Machine-learning estimates.

Crystal; Symmetry; Method; R(550 nm) [%]
Rh3TaNi12 intermetallic; P4/mmm; ML-r2SCAN; 65.2
BaYPd2 intermetallic; P4/mmm; ML-r2SCAN; 50.2
Ti2NbRh intermetallic; Cmmm; ML-r2SCAN; 61.9
CaBi2TeO8; Immm; ML-r2SCAN; 14.1
lanthanum ruthenium copper germanide (LaRuCuGe2); I-4m2; ML-r2SCAN; 44.4
Nb4SnC2Bi; P-6m2; ML-r2SCAN; 52.0
ScVRu2 intermetallic; P4/mmm; ML-r2SCAN; 62.2
LaCo4Ga intermetallic; P4mm; ML-r2SCAN; 57.0
Ba2Cu6AuZn intermetallic; C2/m; ML-r2SCAN; 57.5
Zr4Ga5 intermetallic; Immm; ML-r2SCAN; 46.4
Sr2AuIn3 intermetallic; Fmmm; ML-r2SCAN; 58.0
ErIrAl intermetallic; Pnma; ML-r2SCAN; 50.2
V6Fe5Ni; Immm; ML-r2SCAN; 50.0
Ta4ScPd3; P4/mmm; ML-r2SCAN; 57.6
ErSrZn17 intermetallic; R3m; ML-r2SCAN; 66.1
Pd2Zn7Al intermetallic; P-4m2; ML-r2SCAN; 67.0
CaPt4Zn intermetallic; F-43m; ML-r2SCAN; 58.3
Ba2PdCuSn4 intermetallic; Amm2; ML-r2SCAN; 44.3
calcium tungsten boride (Ca3W7B2); Pnma; ML-r2SCAN; 50.8
La2Mg5Al12 intermetallic; R-3m; ML-r2SCAN; 73.3
Ca2AuGePt2; Fmmm; ML-r2SCAN; 52.4
ScHfNiTi; F-43m; ML-r2SCAN; 48.1
La2Au4SrBi intermetallic; P-3m1; ML-r2SCAN; 49.2
La4VIr3 intermetallic; Pmmm; ML-r2SCAN; 51.9
Ti2VIn intermetallic; Cmcm; ML-r2SCAN; 52.9
Ca6Y3Zn2Cu2Ni8; P-31c; ML-r²SCAN+rVV10; 55.3
strontium gold telluride (Sr2AuTe); P21/m; ML-r²SCAN+rVV10; 25.2
Zr8CrSn intermetallic; P3m1; ML-r2SCAN; 55.7
zirconium gold nitride (Zr5Au2N3); R-3m; ML-r2SCAN; 55.5
ZnMg5Si3; Cmcm; ML-r2SCAN; 57.5
Mg4AlPd3 intermetallic; P2/m; ML-r2SCAN; 64.8
Hf2AuAl3 intermetallic; P63/mmc; ML-r2SCAN; 52.2